Compound & Space group & Case & Theory & Total energy change on exchanging the positions of two nearby atoms [eV] \\
\hline
FeCo & P213 & Fe and Co on each other's sites, charge: 0 & ML-r2SCAN meta-GGA & 0.34 \\
Fe1 Ni3 & P4/mmm, No. 123 & Ni/Fe site exchange, charge: 0 & ML-r2SCAN meta-GGA & 0.12 \\
Cu1 Rb2 S4 V1 & Fddd, No. 70 & Cu/V site exchange, charge: 0 & ML-r²SCAN+rVV10 & 2.44 \\
Ba3 Pd4 Sb4 & C2/m, No. 12 & Pd/Ba site exchange, charge: 0 & ML-r2SCAN meta-GGA & 3.24 \\
Cu3 Rh1 Ti2 & Fddd, No. 70 & Cu/Ti site exchange, charge: 0 & ML-r2SCAN meta-GGA & 0.80 \\
ordered Sn$_{0.5}$Si$_{0.5}$O$_{2}$ & I4$_{1}$md, No. 109 & Si/Sn site exchange, charge: 0 & ML-r2SCAN meta-GGA & 0.15 \\
Al2 Ge2 Rh3 & Immm, No. 71 & Al/Ge site exchange, charge: 0 & ML-r2SCAN meta-GGA & 0.08 \\
Ba8 O24 Si7 Zr1 & I4mm, No. 107 & Si/Zr site exchange, charge: 0 & ML-r2SCAN meta-GGA & 2.58 \\
Cu1 Fe1 Ir3 Pt3 & Pm$\bar{3}$m, No. 221 & Ir/Fe site exchange, charge: 0 & ML-r2SCAN meta-GGA & -0.05 \\
Ag1 As1 Pt1 S3 & Cc, No. 9 & Ag/Pt site exchange, charge: 0 & ML-r2SCAN meta-GGA & 0.74 \\
O9 P2 Zr2 & C2/m, No. 12 & Zr/O site exchange, charge: 0 & ML-r2SCAN meta-GGA & 10.11 \\
ZnMnSeS & R3m & Zn and Mn on each other's sites, charge: 0 & ML-r2SCAN meta-GGA & 0.14 \\